Machine-learning estimates, not calculations

With ML-predicted HSE06, we obtain for the Sn_Si-F_i pair in 4H-SiC (remark: shallow levels aren't counted) a +1/-1 thermodynamic level (from VBM) of 0.84 eV.
With ML-HSE06, we obtain for N substituting for O directly beside one Br atom in place of a host O atom in monoclinic HfO2 (P21/c) (remark: shallow levels aren't counted) a E(+2/0) − E_VBM of 1.83 eV.